# Neural-network predictions for known or invented materials (not simulated directly)

Calculations on a substitutional Sc impurity at the Nd site in NdPS$_{4}$ in I4$_{1}$/acd, tetragonal (defect formation energy minimized over growth conditions) with ML-r²SCAN with HSE06 band edges (remark: further charges may be stable) yield a formation energy with Fermi level at valence band top (charge 0) of 0.31 eV. With ML-r²SCAN with HSE06 band edges, we obtain for B vacancy in ScBMn2 in I-42d (in the growth that favours it most) (remark: further charges may be stable) a formation energy with Fermi level at valence band top (charge 0) of 1.22 eV.